# Estimates from a network trained on simulations for real and hypothetical materials (not first-principles results)

Calculations on monoclinic Pb$_{2}$(SeO$_{3}$)(TeO$_{3}$) [Pm, no. 6] with ML-HSE06 yield a predicted E$_{gap}$ of 3.80 eV.
With ML-HSE06, we obtain for orthorhombic Ca$_{6}$DyHoN$_{6}$ [Cmcm, no. 63] (remark: 4f levels left out) a predicted E$_{gap}$ of 1.52 eV.
With ML-GW (G₀W₀@r²SCAN), we obtain for Ac3AgSnSe7 [P63] a predicted E$_{gap}$ of 2.59 eV.
With ML-HSE06, we obtain for Ge3BU [C2/m] a predicted E$_{gap}$ of 0.00 eV.
Calculations on triclinic Ra$_{2}$CdBiC$_{2}$ClO$_{8}$ [P1, no. 1] with ML-HSE06 yield a predicted E$_{gap}$ of 4.23 eV.
Calculations on monoclinic ZrBi$_{5}$ [P2$_{1}$/m, no. 11] with ML-DD-r²SCANH with spin-orbit coupling yield a predicted E$_{gap}$ of 0.32 eV.
With ML-HSE06, we obtain for tetragonal Mn$_{2}$O$_{2}$Te [I4/mmm, no. 139] a predicted E$_{gap}$ of 0.00 eV.
With ML-G0W0 with spin-orbit coupling, we obtain for monoclinic Sc$_{3}$AlAs$_{4}$O$_{16}$ [C2, no. 5] a predicted E$_{gap}$ of 6.72 eV.
Calculations on monoclinic KNa$_{2}$Sc$_{3}$SnS$_{8}$ [P2$_{1}$, no. 4] with ML-HSE06 yield a predicted E$_{gap}$ of 2.21 eV.
With ML-HSE06, we obtain for NiSnIrPdCl12 [P-31c] a predicted E$_{gap}$ of 1.24 eV.
With ML-HSE06, we obtain for La3Pt2Sb3O14 [R-3m] a predicted E$_{gap}$ of 1.96 eV.
Calculations on monoclinic Cu$_{3}$Au$_{5}$S$_{4}$ [C2/m, no. 12] with ML-HSE06 yield a predicted E$_{gap}$ of 0.73 eV.